Zn2SiO4 [Pbca]
functional: ML-r²SCAN and HSE06
frequency of the strongest IR mode: 916 cm^-1

LiGaCl4 [P212121]
functional: ML-r²SCAN+rVV10 and r²SCAN
frequency of the strongest IR mode: 359 cm^-1